These notes report only estimates from a machine-learned model of what the named methods would give, not calculations or measurements. Some random noise has been added.

As for Ru on Si's site next to interstitial Hf in zinc-blende SiGe (F-43m, an ordered alloy), the E_b for neutral pair from neutral constituents (positive = bound) with estimated hybrid DFT (HSE06) comes out at about 1.9 eV.
Entry for the Ag_Si-Br_Si complex in zinc-blende SiGe (F-43m, ordered alloy): estimated hybrid DFT (HSE06) association energy (neutral pair from neutral constituents, energy released on pairing) = 1.8 eV.
If estimated hybrid DFT (HSE06) is used for Al on Si's site next to interstitial Pd in zinc-blende SiGe (F-43m, an ordered alloy), the resulting complex binding energy (positive means attraction) for neutral pair from neutral constituents is 1.2 eV.
For reference, the estimated hybrid DFT (HSE06) binding energy (positive if they attract) (between neutral defects) for the Mo_Ge–Au_i center in Ge (germanium) is about 1.3 eV.
Density functional theory with estimated hybrid DFT (HSE06) puts the stepwise interstitial binding energy for one N atom in an interstitial position held at the vacancy-centred CV cluster in diamond-cubic Ge (Fd-3m) (remark: all defects neutral) at 3.4 eV.
According to estimated hybrid DFT (HSE06), the total vacancy-dopant binding energy for a cluster of three As and one Se substituted next to a vacancy in diamond cubic Si (Fd-3m, #227) (remark: all defects neutral) equals 7.84 eV.
The predicted pairing energy for neutral defects (> 0 is attractive) for As on Si's site next to interstitial Zr in diamond cubic Si (Fd-3m), using estimated hybrid DFT (HSE06), is 0.32 eV.
